Estimates, from a fitted model

For each compound: ML-estimated band-gap energy [electronvolts]; ML-estimated thermal conductivity k [W/(m K)]
BiSCl$_{0.88}$I$_{0.12}$, 1.81 0.78
HoFe0.35Cr0.65O3, 2.03 3.3
V$_{2}$TiO$_{7}$, 2.35 3.9
In$_{1.15}$Cu$_{0.5}$Se$_{2.85}$, 1.04 2.0
Tl$_{2}$SiAs$_{2}$S$_{6}$, 2.10 0.63
Sb$_{2}$SiSe$_{6}$Pb, 1.21 0.53
Nb0.469Ir0.201Se2, 0.74 1.9
TmAlS$_{3}$, 3.25 1.7
Rb$_{6}$Si$_{7}$Bi$_{4}$S$_{23}$, 2.09 0.64
CoO$_{7}$I$_{3}$, 2.99 1.8
P4/nbm Hg$_{2}$Co$_{2}$BaO$_{4}$, 1.65 1.8
Al$_{0.82}$Ga$_{0.18}$P, 2.46 24
CuAsO$_{2}$, 2.50 2.1
Sr2KIO6, 3.45 1.6
Bi$_{2}$BP$_{3}$O$_{12}$, 4.48 1.8
NaAg5Se3, 0.76 0.26
CuSb$_{0.06}$Bi$_{0.94}$S$_{2}$, 1.02 0.54
Pd$_{3}$CdSe$_{4}$, 0.48 2.7
Ba$_{0.8}$Eu$_{0.2}$Ag$_{2}$S$_{2}$, 1.95 0.49
Sr$_{0.95}$Cd$_{0.05}$S$_{2}$, 2.55 1.7
TmGdS$_{3}$, 2.20 1.3
Cd12Ge17(Bi4O29)2, 3.30 1.5
Bi$_{3}$CaEu$_{4}$, 0.55 1.6
Eu$_{2}$As$_{2}$Se$_{5}$, 1.26 0.9